Machine-learning estimates, not calculations

Formula & Functional & Remark & Result \\
\hline
Ti$_3$O(0001)/ZrNi$_3$(10-10) stack & estimated r²SCAN+rVV10 & - & work of separation (WoS) 5.23 J/m^2 \\
P4/mcc NbTe4(110) on R-3c GaF3(10-14) & estimated r²SCAN+rVV10 & this method failed a lab check: work of separation & work of separation (WoS) 0.54 J/m^2 \\
P6/mmm LaZn5(11-21) on I4/mmm Sr4P2O(001) & estimated r²SCAN+rVV10 & this method failed a lab check: work of separation & work of separation (WoS) 1.45 J/m^2 \\
TaGe$_2$(10-10)/TbHg(100) stack & estimated r²SCAN+rVV10 & - & work of separation (WoS) 3.06 J/m^2 \\
film of Ba(110) on Si-ended Ti$_3$SiC$_2$(0001) (312 MAX type) & estimated r²SCAN+rVV10 & this method has passed no lab check, and failed one on pairs that react & interfacial cleavage energy 2.35 J/m^2 \\
YCu$_5$(10-10)/GdNbO$_4$(110) stack & estimated r²SCAN+rVV10 & this method failed a lab check: work of separation & work of separation (WoS) 1.48 J/m^2 \\
Fm-3m HgPo(100) on Cmcm V2B3(111) & estimated r²SCAN+rVV10 & - & work of separation (WoS) 1.61 J/m^2 \\
Hf$_2$S(0001)/CrB(010) stack & estimated r²SCAN+rVV10 & - & work of separation (WoS) 5.37 J/m^2 \\